At the ML model of the study of a defect (r2SCAN, against HSE06's band edges) level, the point defect Hᵢ in ScAl₃N₄ (No. 38) (remark: further charges may be stable) shows a defect formation enthalpy at mid-gap E_F under the growth conditions most favourable to the defect of 1.03 eV.